Surrogate-model predictions

formula & symmetry & system & method & remark & result \\
\hline
orthorhombic Si2N2O & - & vacant O site immediately neighbouring Sn substituting for Si & estimated HSE06 & - & complex binding energy for total charge -2 2.18 eV \\
4H-SiC & P63mc & P_C-Te_C complex & ML-predicted HSE06 & shallow levels aren't counted & +3/+1 ionization level above the VBM 2 eV \\
zinc-blende BAs & - & nearest-neighbor pair of Na substituting for B and Al on the B site & estimated HSE06 & - & binding energy (Fermi level at mid-gap) 0.16 eV \\
α-quartz SiO2 & - & Na_i-Na_i pair & surrogate HSE06 & - & binding energy for E_F pinned at the valence band's top -1.08 eV \\
cubic Y2O3 & Ia-3 & substitutional Ge on the Y sublattice beside a Fe_Y substitution & estimated HSE06 & - & energy released by the reaction Fe_Y(-1) + Ge_Y(-3) → Fe_Y–Ge_Y(-4) -0.21 eV \\
MgO & Fm-3m & C migration by the interstitial mechanism, rock-salt, charge -2 & ML-r2SCAN & - & diffusion barrier 2.13 eV \\
baddeleyite (ZrO2) & - & tungsten in place of one zirconium atom beside nitrogen substituting for oxygen & estimated HSE06 & - & neutral-state association energy 2.73 eV \\
bulk hexagonal BN & - & Cd atom occupying a B site beside Ca in place of one B atom & ML-HSE06 & - & binding energy (positive if they attract) (Fermi level at the valence band's top) 1.17 eV \\
hexagonal La2O3 & P-3m1 & one I atom in place of a host O atom directly beside Si substituting for O & ML-predicted HSE06 & - & charge-conserving binding energy for I_O(+1) + Si_O(-1) → I_O–Si_O(0) 0.95 eV \\
InGaZnO4 & P2/m & substitutional Na on the Ga site with La occupying one Ga site as its nearest neighbour, an ordered alloy & ML-estimated HSE06 & - & binding energy (positive if they attract) (between neutral defects) 0.59 eV \\
SnO & - & Pt atom at an interstitial site carrying total charge 0, tetragonal & ML-r2SCAN & - & long-range migration barrier 0.81 eV \\
corundum (Al2O3) & - & Fe on the Al site paired with substitutional Si on the Al sublattice & surrogate HSE06 & - & fixed-charge binding energy for Fe_Al(-2) + Si_Al(+1) → Fe_Al–Si_Al(-1) 1.19 eV \\
Cu2O & - & Ar_i in the 0 charge state, cuprite & ML-estimated HSE06 & - & migration barrier 0.36 eV \\
wurtzite ZnO & - & one Si atom in place of a host Zn atom as a nearest neighbour of C at a site normally held by O & estimated HSE06 & shallow levels aren't counted & ε(+2/+1) − E_V 0.61 eV \\
monoclinic HfO2 & - & Ba on Hf's site next to Mn on Hf's site & estimated HSE06 & shallow levels aren't counted & position of the -2/-3 level above the VBM 2.38 eV \\
α-quartz GeO2 & P3121 & complex of an In_Ge substitution and substitutional Te on the O sublattice & ML-HSE06 & shallow levels aren't counted & transition level below conduction band (+3/+2) 4.17 eV \\
wurtzite GaN & - & P on N's site next to Y on Ga's site & surrogate HSE06 & - & binding energy of the pair in charge state 0 -0.44 eV \\
wurtzite AlN & P63mc & hafnium in place of one aluminum atom paired with an indium atom occupying an aluminum site & surrogate HSE06 & - & binding energy (positive if they attract) (Fermi level at mid-gap) -0.02 eV \\
bulk 2H-WS2 & - & Ti-on-W substitution as a nearest neighbour of substitutional Ag on the W site & ML-predicted HSE06 & - & binding energy of the pair in charge state -3 -0.49 eV \\
Hf0.5Zr0.5O2 in hafnia's polar orthorhombic form, with Hf and Zr in alternate (001) planes & - & In atom occupying a Hf site paired with substitutional Li on the Hf sublattice & ML-estimated HSE06 & shallow levels aren't counted & (-2/-4) level measured from the valence band maximum 1.92 eV \\
rutile TiO2 & - & -2 state of Se interstitial & ML-r2SCAN & - & rate-limiting migration barrier 1.51 eV \\
diamond cubic Si & Fd-3m & Pt_Si substitutional defect as a nearest neighbour of the Ge_Si substitutional defect & ML-predicted HSE06 & shallow levels aren't counted & ε(+1/0) above the valence band maximum 0.34 eV \\
molybdenite (MoS2) & P63/mmc & Si at a site normally held by Mo immediately neighbouring substitutional Si on the Mo site & estimated HSE06 & - & complex binding energy with E_F at mid-gap 0.28 eV \\
cubic ZnS & - & 1NN complex of one I atom in place of a host S atom with N occupying one S site & estimated HSE06 & - & binding energy (positive if they attract) (Fermi level at the conduction band's bottom) 0.29 eV \\